According to ML-r2SCAN, Ba8Sr23VTeO34 (C2/m) has a conduction-band effective mass of 2.65 m0.
According to ML-r2SCAN, Li4TiOsO6 (Cm) has a conduction-band effective mass of 5.3 m0.